K3Cu3Sb2 (R-3m) | ML-r²SCAN | estimated Eg: 1.4 eV
melt-quenched amorphous Nb2O5-HfO2-SiO2-Al2O3 (36.1 mol% Nb2O5, 11.1 mol% SiO2 and 2.8 mol% Al2O3, balance HfO2) | ML-r²SCAN (remark: a learned potential made the glass) | ε(0): 18
1L-PbI2 contacted by TaC(100) | ML-r2SCAN+rVV10 with HSE06 band edges (remark: this method failed a lab check) | n-type Schottky barrier: -0.5 eV
interface of ZnxCd1−xSe (x = 0.875) with ZnSe1−xTex (x = 0.25), (110) orientation, at the in-plane lattice constant of Ge | ML-HSE06 with spin–orbit coupling (remark: this method failed a lab check) | ΔEc (ZnSe0.75Te0.25 relative to Zn0.875Cd0.125Se): 0.2 eV
1L-ZrS2 contacted by Td-WTe2 | ML-r2SCAN+rVV10 | unrelaxed work of adhesion: 0.3 J/m²
Ge3SbO6 (P2_1/m, #11), (10-1) slab | ML-r2SCAN+rVV10 | γ_surf: 0.2 J/m²
SnCdCu2SeS3 (Cm, #8), interstitial H | an ML model of the study of a defect (r2SCAN, against HSE06's band edges) (remark: further charges may be stable) | ΔHf of the defect at EF = E_VBM + Eg/2 in its most favorable growth limit: 1.3 eV
GaRh4Pr (P6/mmm, #191) | ML-r²SCAN (remark: 4f levels left out) | estimated Eg: 0.0 eV
SrCu2Se2O6Cl2 (P2_1, #4) | ML-r²SCAN | electron effective mass m*: 7 m0
CuGaO2(01-12)/cubic CdS(100) | ML-r2SCAN+rVV10 with HSE06 band edges | ΔEv (CuGaO2 relative to CdS): 0.4 eV
Fe23B6 (Fm-3m, #225), (111) slab | ML-PBEsol | E_vac − EF: 4.6 eV
CdAs2Se4 (P-3m1, #164) | ML-r2SCAN+rVV10 | estimated Eg: 0.6 eV
ReCs3O5 (P2_12_12_1, #19) | ML-r²SCAN | estimated Eg: 3.4 eV
β-Al1.25In0.25Ga0.5O3/β-AlIn0.5Ga0.5O3 on β-Ga2O3(001) | an ML model of a dielectric-dependent hybrid with spin–orbit coupling (remark: this method failed a lab check) | ΔEc (β-AlIn0.5Ga0.5O3 relative to β-Al1.25In0.25Ga0.5O3): -0.5 eV
melt-quenched amorphous SrO-Bi2O3-ZrO2 (32.1 mol% ZrO2 and 19 mol% Bi2O3, balance SrO) | ML-r2SCAN+rVV10 (remark: a learned potential made the glass) | Young's modulus E: 57 GPa
Y12TiO20 (Cmm2) | ML-r2SCAN, averaged at 300 K, over all directions | average hole effective mass: 5 m0